Surrogate-model predictions

formula; theory; remark; work of separation [J/m²]
P4/mmm FePt(001) on P42/nmc ZrO2(001); ML-r2SCAN+rVV10; this method failed a lab check: work of separation; 1.97
WTe2(001) (Pmn2_1) on a FeCo(110) (Pm-3m) substrate; ML-r2SCAN+rVV10; -; 1.41
Si3N4(10-10) (P31c) on a Sr2Nb2O7(010) (Cmc2_1) substrate; ML-r2SCAN+rVV10; -; 1.8
I4/mcm Fe2B(001) on P63/mmc Re(0001); ML-r2SCAN+rVV10; -; 5.16
P63/mmc C(0001) on P-3m1 SrZn2P2(0001); ML-r2SCAN+rVV10; this method failed a lab check: work of separation; 0.35
Al(100) (Fm-3m) on a Sc4C3(110) (I-43d) substrate; ML-r2SCAN+rVV10; this method failed a lab check: work of separation; 2.12
ZnS(110) (F-43m) on a ZnSiAs2(110) (I-42d) substrate; ML-r2SCAN+rVV10; -; 1.43
NbN(10-11) (P-6m2) on a LaN(100) (Fm-3m) substrate; ML-r2SCAN+rVV10; this method failed a lab check: work of separation; 3.14
V3Sn(100) (Pm-3n) on a Nb(100) (Im-3m) substrate; ML-r2SCAN+rVV10; -; 4.24
Pnnm Pd2B(110) on P63/mmc Nb2AlC(0001); ML-r2SCAN+rVV10; -; 3.9
W2C(010) (Pbcn) on a TeO3(01-12) (R-3c) substrate; ML-r2SCAN+rVV10; this method failed a lab check: work of separation; 6.6
NbAs2(20-1) (C2/m) on a TmAu(110) (Pm-3m) substrate; ML-r2SCAN+rVV10; -; 2.5
TiAl3(001) (I4/mmm) on a BaMg2P2(10-11) (P-3m1) substrate; ML-r2SCAN+rVV10; this method failed a lab check: work of separation; 1.12
Be(0001) (P6_3/mmc) on a Pd16S7(110) (I-43m) substrate; ML-r2SCAN+rVV10; -; 2.98
Y(0001)/YPO4(100); ML-r2SCAN+rVV10; this method failed a lab check: a work of adhesion's change between two substrates; 1.32
Zr2Ni(211) (I4/mcm) on a LaRh(010) (Cmcm) substrate; ML-r2SCAN+rVV10; -; 2.4